Rough figures, taken from calculations and perturbed at random

* HfO2 [Pca21], substitutional Ti on the Hf site and an empty Hf lattice site side by side: approximate HSE06 (remark: Ti_Hf–v_Hf can rearrange into a lower defect; v_Hf can rearrange into a lower defect) reaction energy gain for Ti_Hf(0) + v_Hf(-2) → Ti_Hf–v_Hf(-2) 0.98 eV